Estimates, from a fitted model

For each compound: ML-estimated elastic constant C12 [GPa]; ML-estimated bulk modulus [gigapascals]
KCaF3 = 22.8 50
GaAl₄P₂As₃ = 50 79
HoAgF4 = 66 88
CaTiNb2O8 = 90 137
NiCuV = 163 171
Zn₃BeGe₂O₈ = 108 128
Zn₀.₇₄Co₀.₁₂₆Fe₀.₀₅₄Mg₀.₀₈Al₂O₄ = 169 211
Sc₂Se₃ = 27.4 56
Mo₂.₅₈Ir₁.₄₂ = 211 314
Nd0.3Lu0.7 = 29.1 43.1
V₃B = 122 220
Cl₂O = 6.2 8.8
LiCdF3 = 48.1 69
Al₀.₈Pt₃.₇₉₂Co₂.₅₂₈W₀.₈₈ (Pm3̄m) = 186 257
LiCl₀.₇Br₀.₃ (Fm3̄m) = 21.9 32.0
Ru0.8Os0.2 = 194 340